Compound & Method & Remark & Effective metal work function [eV] \\
\hline
largely disordered Tl on amorphous HfO2 & ML-DFT-r2SCAN & a learned potential made the glass; this method failed a lab check & 3.89 \\